Estimates for ideal, clean interfaces

| Crystal | Method | Remark | Work per unit area to separate the interface into two free surfaces [J/m^2] |
|---|---|---|---|
| hexagonal Nb<sub>2</sub>AlC(0001)/cubic GaP(110) | surrogate r2SCAN+rVV10 | this method failed a lab check: work of separation | 3.38 |
| rhombohedral Ni<sub>3</sub>S<sub>2</sub>(10-11)/orthorhombic Ir<sub>2</sub>Si(001) | surrogate r2SCAN+rVV10 | - | 2.04 |